alpha-C2SH (Ca2SiO3(OH)2) by ML-DFT-HSE06 → sub-gap reflectivity R 0.058
rhombohedral La7Si7O30 [R-3, rhombohedral] by ML-PBEsol+U → sub-gap reflectivity R 0.11
hexagonal Mg3BSb3 [P6_3/m, hexagonal] by ML-DFT-HSE06 → sub-gap reflectivity R 0.29
orthorhombic Y2ZrS5 [Pnma, orthorhombic] by ML-DFT-r2SCAN → sub-gap reflectivity R 0.23
orthorhombic Ba3Y3Sc2Cu2Ag3Se13 [Cmcm, orthorhombic] by ML-DFT-HSE06 → sub-gap reflectivity R 0.21
monoclinic Mg2Zn2As2O [C2/m, monoclinic] by ML-DFT-r2SCAN → sub-gap reflectivity R 0.27
tetragonal NiMg2F6 [P4_2/mnm, tetragonal] by ML-r²SCAN+U and HSE06 → sub-gap reflectivity R 0.033
triclinic CaMgFe(PO4)2 [P-1, triclinic] by ML-DFT-HSE06 → sub-gap reflectivity R 0.064
rhombohedral LiBa3TaO6 [R-3c, rhombohedral] by ML-DFT-HSE06 → sub-gap reflectivity R 0.10
rhombohedral In7S10 [R32, rhombohedral] by ML-DFT-HSE06 → sub-gap reflectivity R 0.15
alpha-Sr2P2O7 by ML-DFT-r2SCAN → sub-gap reflectivity R 0.055
In2GaAs3 [I-4m2] by ML-DFT-HSE06 → sub-gap reflectivity R 0.30
trigonal SrCa3Mg4Te2Se6 [P3m1, trigonal] by ML-DFT-HSE06 → sub-gap reflectivity R 0.15
LaGaF6 [Fm-3m] by ML-r²SCAN and HSE06 → sub-gap reflectivity R 0.027
Sr2PbRuO5 [Ima2] by ML-DFT-HSE06 → sub-gap reflectivity R 0.18
Ge2Se3As [Cm] by ML-r²SCAN and r²SCAN+rVV10 → sub-gap reflectivity R 0.23